* tetragonal zirconia-structured HfO2(101) covered by TiN(001): ML-r2SCAN+rVV10 with HSE06 band edges electron barrier 1.64 eV